{"formula": "CdTeO2F2", "sg": "I4_1md, no. 109", "xc": "ML-r²SCAN and HSE06", "ε_inf": 3.10}
{"formula": "Se-As-Sn-Ge glass (26 at.% As, 13 at.% Sn and 13 at.% Ge, balance Se)", "xc": "ML-r2SCAN", "remark": "a learned potential made the glass", "static dielectric constant": 18.2}